a Ba0.5Ca0.5SnO3/LaInO3 heterostructure, (001) orientation, at the in-plane lattice constant of LaGaO3 was studied in an ML model of a dielectric-dependent hybrid + spin-orbit coupling (remark: this method failed a lab check), where its ΔEv (Ba0.5Ca0.5SnO3 relative to LaInO3) equals -0.99 eV.

Within an ML model of a dielectric-dependent hybrid + spin-orbit coupling, a Sr0.5Pb0.5HfO3/PbSn0.5Ti0.5O3 heterostructure, (001) orientation, at the in-plane lattice constant of Sr0.5Pb0.5ZrO3 (remark: this method failed a lab check) is found to have a ΔEv (Sr0.5Pb0.5HfO3 relative to PbSn0.5Ti0.5O3) of 0.01 eV.

a β-(In0.125Ga0.875)2O3/β-(Al0.625Ga0.375)2O3 heterostructure, (−201) orientation, at the in-plane lattice constant of β-Al1.25In0.5Ga0.25O3 was studied in an ML model of a dielectric-dependent hybrid + spin-orbit coupling (remark: this method failed a lab check), where its ΔEv (β-In0.25Ga1.75O3 relative to β-Al1.25Ga0.75O3) equals 0.37 eV.

a PbHfO3/Sr0.5Pb0.5Sn0.75Ti0.25O3 heterostructure, (001) orientation, at the in-plane lattice constant of BaSnO3 was studied in an ML model of a dielectric-dependent hybrid + spin-orbit coupling (remark: this method failed a lab check), where its ΔEv (PbHfO3 relative to Sr0.5Pb0.5Sn0.75Ti0.25O3) equals 0.25 eV.